Machine-learning estimates, not calculations

We ran ML-estimated HSE06 on the Fe_Al-Sb_Al complex in α-Al2O3 (remark: shallow levels aren't counted) and found that its E(-1/-2) − E_VBM is 7.14 eV.

When one F atom in an interstitial position directly beside La at a site normally held by Hf in monoclinic HfO2 is calculated with ML-HSE06 (remark: shallow levels aren't counted), the location of ε(0/-2) above the valence band edge is 1.69 eV.

We ran surrogate HSE06 on Sr on Si's site next to a vacancy of C in 3C-SiC (remark: shallow levels aren't counted) and found that its 0/-1 level relative to the VBM is 2.17 eV.